Estimated by a model fitted to DFT

| Formula | System | Functional | Complex binding energy, Sb_Si(+1) + Na_i(+1) → Sb_Si–Na_i(+2) [eV] |
|---|---|---|---|
| α-quartz SiO2 | substitutional Sb on the Si site paired with Na at an interstitial site at nearest-neighbour distance | ML-HSE06 | -1.1 |